Machine-learning estimates (not first-principles results):

Compound, Space group, Case, Theory, Remark, Result
Ti2VMoC3, Pmc21, -, ML-DFT-PBEsol, -, formation energy per atom -0.68 eV/atom
P6₃/mmc MoTe₂(0001) on a P6₃mc ZnO(0001)A substrate, -, -, ML-r2SCAN+rVV10 with HSE06 band edges, -, ΔE_v (MoTe₂ relative to ZnO) 0.92 eV
"a-SiO₂/(Si,Ga)O_x/a-HfO₂ (Si:Ga = 75:25 in the interlayer)", -, -, ML-DFT-r2SCAN, a learned potential made the glass; this method failed a lab check; the HfO2 is largely crystalline, change in threshold voltage -0.054 V
"InₓGa₁₋ₓN (x = 0.125)/AlₓGa₁₋ₓN (x = 0.75) heterojunction, coherently strained to (0001)-oriented Al₀.₁₈₇₅Ga₀.₈₁₂₅N", -, -, ML-HSE06+SOC, this method failed a lab check, ΔE_v (In₀.₁₂₅Ga₀.₈₇₅N relative to Al₀.₇₅Ga₀.₂₅N) 0.66 eV
a-Al₂Hf₂O₇/MoSe₂ monolayer, -, -, ML-r2SCAN with hybrid band edges, a learned potential made the glass; this method failed a lab check, ΔE_c (Al₂Hf₂O₇ relative to MoSe₂) 1.94 eV
"P6̄m2 TaN(101̄0)/C2/c ZnSiO₃(110) stack, coincidence cell 2", -, -, ML-r2SCAN+rVV10, this method failed a lab check, work of separation W_sep 0.98 J/m2
a-W₈₂Zr₁₂Ta₆, -, -, ML-DFT-r2SCAN, a learned potential made the glass, energy of formation ΔE_f 0.37 eV/atom
Fm3̄m CaF₂(110)/P2/c InTaO₄(010) stack, -, -, ML-r2SCAN+rVV10, this method failed a lab check, work of separation W_sep 1.00 J/m2
rhombohedral Cr₂MgS₆Zr, "R3, #146", -, ML-DFT-r2SCAN, -, effective hole mass 1.79 m₀
amorphous Al74La18Sr8 oxynitride with 34% N, -, -, ML-DFT-HSE06, a learned potential made the glass, predicted band gap including tail states 3.75 eV
cubic AsGa₄N₃, "P4̄3m, #215", native arsenic interstitial, ML-r2SCAN+rVV10 with HSE06 band edges, further charges may be stable, (0/-) charge transition level above the VBM 1.29 eV
Rb3CrF7, P4/mbm, -, ML-r2SCAN+U and HSE06, -, clamped-ion dielectric permittivity ε(∞) 2.21
amorphous Hf77Mo23 oxide, -, -, ML-r2SCAN with HSE06's shift, a learned potential made the glass; this method failed a lab check, predicted optical band gap E_g from the Tauc plot 3.93 eV
P4₂/mnm Bi₂MgO₆(110) on a P6₃mc AlN(101̄0) substrate, -, -, ML-r2SCAN+rVV10 with HSE06 band edges, -, ΔE_v (Bi₂MgO₆ relative to AlN) -0.23 eV
rhombohedral Al₁₂Bi₂O₂₇Sr₆, "R3, #146", -, ML-DFT-r2SCAN, without LO-TO splitting, top zone-centre optical mode 934 cm-1
triclinic O₆PbSnTi, "P1̄, #2", -, ML-DFT-r2SCAN, without LO-TO splitting, top zone-centre optical mode 733 cm-1